* ScAuN2Al in Imm2: ML-r2SCAN σ_abs/V for a small spherical nanoparticle in water at λ = 400–700 nm 17.1 μm²/μm³